Estimates from a network trained on simulations for real and hypothetical materials (not simulated directly).

Within ML-r2SCAN, Na2GeP2 (space group Ibam, orthorhombic) is found to have an electronic permittivity by r2SCAN of 6.58.

RbCaCl3 (space group R-3c) was studied in ML-r2SCAN and r2SCAN+rVV10, where its electronic permittivity equals 2.56.

Within ML-HSE06, K2SrLa2Te5O16 (space group P-1, triclinic) is found to have an electronic permittivity of 3.50.

K4TeO5 (space group P-1, triclinic) was studied in ML-r2SCAN, where its electronic permittivity equals 2.80.

CdBAsS (space group R3m, rhombohedral) was studied in ML-HSE06, where its electronic permittivity equals 7.96.

SrCa2Te3 (space group Immm) was studied in ML-HSE06, where its electronic permittivity equals 5.59.

BaCaCd4As2N2 (space group P-1, triclinic) was studied in ML-HSE06, where its electronic permittivity equals 9.8.

Within ML-HSE06, MgZnTe2 (space group Pmn21, orthorhombic) is found to have an electronic permittivity of 6.03.